Estimates, from a fitted model

Columns: ML-estimated band gap [eV]; ML-estimated volume per atom [Å³]
HgAg₂(AsS₃)₂ is 1.9, 22.1
Ni₃Cs₂O₆ is 0.9, 16.92
BaWSeS2 is 1.0, 24.4
AlCuSiSb₄ is 0.46, 25.8
Zn₄FeS₅ is 2.6, 19.82
Zn₃Bi₂O₆ is 2.5, 14.49
Sb₂Te₂.₃₆Se₀.₆₄ is 0.33, 30.9
CsIn₂AgSe₄ is 1.6, 31.5
AsPbS₃ is 1.9, 23.8
NaCe₂O₃H is 1.9, 14.34
CsNa₅C₆Cl₂O₆ is 4.4, 16.37
Ho₀.₅Sc₀.₅NbO₄ is 4.7, 11.91
Ge₂Se₇ (space group P2₁/c, monoclinic) is 1.9, 28.0
Sr₃BPS₇ is 3.1, 23.0
Eu₂Ho₂Ni₄Ge₂S₁₁ is 1.4, 19.56
SmBa0.1Zn2.9P3 is 0.60, 20.0
NaSmMnWO₆ is 2.2, 12.29
PrMgAsO is 2.0, 19.47
Ba₂Li₄O₄Sb₂Se₃ is 2.6, 19.82
HoCu₀.₉₅Na₀.₀₅S₂ is 2.4, 20.4
Rb₀.₉₂Ag₀.₀₈PrS₂ (space group R-3m, rhombohedral) is 3.0, 29.2
RbTbCdTe₃ is 1.8, 35.5
CuIn₃C₂N₅ is 2.0, 14.20
Mn0.08TePb0.92 is 0.40, 32.6
Ho₃Si₅H₇N₁₀O₇ is 5.1, 11.09
Zn₀.₁₉Mg₀.₈₁WO₄ is 4.1, 11.00
LiInGaCuSe₄ is 1.8, 23.6
La₃YbCl₁₂ is 4.4, 26.2
CrCu₃O₆ is 1.5, 12.07
Rh₀.₈₅Ir₀.₁₅I₃ is 1.1, 32.8
K₀.₉₆Rb₀.₀₄LaCO₄ is 6.2, 14.72
ZnSe2(ON)2 (space group C2/m) is 3.1, 17.17